Estimated by a model fitted to DFT

Pb(111) on LiAlO2(100) (γ-LiAlO2 structure) was studied in estimated r²SCAN+rVV10 (remark: this method failed a lab check: a work of adhesion's change between two substrates), where its ideal work of separation (W_sep) equals 0.3 J/m2.

Pm-3m BaSnO3(110) on Fd-3m ZnFe2O4(110) was studied in estimated r²SCAN+rVV10, where its separation work equals 2.8 J/m2.

a Pmmn Cu3Sn (100)/F-43m BeSe (110) stack was studied in estimated r²SCAN+rVV10 (remark: this method failed a lab check: work of separation), where its separation work equals 0.5 J/m2.

an I4/mmm Pt2Si (100)/Pm-3m BaZrO3 (100) stack was studied in estimated r²SCAN+rVV10 (remark: this method failed a lab check: work of separation), where its separation work equals 1.2 J/m2.

Within estimated r²SCAN+rVV10, a Cmcm ScSi (111)/P63/mmc Mg (0001) stack is found to have a separation work of 1.6 J/m2.

Within estimated r²SCAN+rVV10, an I4/mcm Zr2Ni (101)/Fm-3m LaSe (100) stack is found to have a separation work of 1.8 J/m2.

Within estimated r²SCAN+rVV10, an Im-3m Ta (110)/Pmmn TaNi3 (010) stack is found to have a separation work of 5.2 J/m2.

Within estimated r²SCAN+rVV10, a Fdd2 Ag2O3 (010)/P-1 CaGe2O5 (10-1) stack is found to have a separation work of 2.1 J/m2.

a P4/mmm MnAl (001)/Fm-3m TaN (100) stack was studied in estimated r²SCAN+rVV10, where its separation work equals 3.1 J/m2.

a Pnma Ir2Si (010)/Pm-3m RuAl (100) stack was studied in estimated r²SCAN+rVV10, where its separation work equals 5.2 J/m2.

Within estimated r²SCAN+rVV10, a Pm-3m TbMg (100)/I4/mcm Ta2B (211) stack is found to have a separation work of 3.2 J/m2.

Within estimated r²SCAN+rVV10, a Fm-3m KH (100)/I41/amd Mg2NF (001) stack is found to have a separation work of 0.8 J/m2.

Within estimated r²SCAN+rVV10, Fd-3m LuRh2(100) on P42/n Nb3Si(100) is found to have a separation work of 4.6 J/m2.

an Im-3m Cr (100)/F-43m InSb (100) stack was studied in estimated r²SCAN+rVV10 (remark: this method failed a lab check: work of separation), where its separation work equals 2 J/m2.

a Fm-3m Ca (100)/R-3m RbDyS2 (10-11) stack was studied in estimated r²SCAN+rVV10 (remark: this method failed a lab check: work of separation), where its separation work equals 1 J/m2.

Within estimated r²SCAN+rVV10, Amm2 KNbO3(100) on Fm-3m HgF2(110) is found to have a separation work of 0.8 J/m2.